Approximate values: calculated results with some random noise added.

According to approximate DFT-HSE06, the energy difference ΔE (Ga site in the bulk-like region of In0.5Ga0.5As minus main interfacial site) for manganese incorporated on aluminum, gallium or indium sites at the interface between In0.5Al0.5As and the In0.5Ga0.5As(001) substrate (1.44·10¹⁴ at./cm²) equals 0.01 eV.
The ΔE_seg (GaP bulk → interface) for the copper interstitial defect at the interface formed by GaP on the (001) face of silicon (0.84·10¹⁴ at./cm²), according to approximate DFT-r2SCAN, is about -0.83 eV.
For the TaB2 (0001)/SiS2 (100) interface (remark: this method failed a lab check: a barrier's change between two metals on one substrate), we find the approximate r²SCAN+rVV10 with HSE06 band edges E_c − E_F at the interface to be about 2.0 eV.
Turning to a GaP/GaAs0.1875P0.8125 heterostructure, (001) orientation, at the in-plane lattice constant of GaP, the approximate HSE06+SOC band offset VBM(GaP) − VBM(GaAs0.1875P0.8125) amounts to -0.2 eV.
For Be_Ge at the GaAs/Ge(110) heterointerface (1.46·10¹⁴ at./cm²), we find the approximate DFT-r2SCAN energy at the substitutional site in the second Ge atomic layer relative to the main interface site to be 0.2 eV.
Density functional theory with approximate DFT-r2SCAN puts the E_rel (lowest found at r = 2.95 Å, q = +2, zero at the nearest pair) for an arsenic–arsenic defect pair (As_C–As_C) in cubic carbon (Fd-3m, No. 227) at -2.6 eV.
In the case of BaTe2 (101) on a MoO3 (100) substrate, the band offset VBM(BaTe2) − VBM(MoO3) from approximate r²SCAN+rVV10 with HSE06 band edges is about 2.8 eV.
Evaluating the shift of the VBO and CBO (AlAs − GaAs) for the hydrogen interstitial at the interface between AlAs and the GaAs(001) substrate (1.56·10¹⁴ at./cm²) (remark: a nearly equal site gives another shift) with approximate DFT-r2SCAN gives -0.1 eV.
In approximate PBE0, the association energy for Al_Hf[-] + Ca_Hf[2-] ⇌ (Al_Hf-Ca_Hf)[3-] (energy released on pairing) associated with Al on Hf's site next to Ca on Hf's site in monoclinic HfO2 (P21/c) is about -0.24 eV.
